Compound; Space group; Theory; Remark; Result
NiIn2Te4; I-4; ML-hybrid DFT (HSE06); -; optical permittivity ε_opt 9.6
SrPdCuAs2; P4/nmm; ML-DFT (r2SCAN); -; formation enthalpy -0.73 eV atom⁻¹
SnGa₃; #221; ML-DFT (r2SCAN); -; predicted band-gap energy 0.00 eV
amorphous Hf₀.₄₃La₀.₃₄P₀.₂₃O₀.₇₈N₀.₇₈; -; ML-r²SCAN with HSE06's shift; "a learned potential made the glass; this method failed a lab check"; predicted Tauc band gap 3.49 eV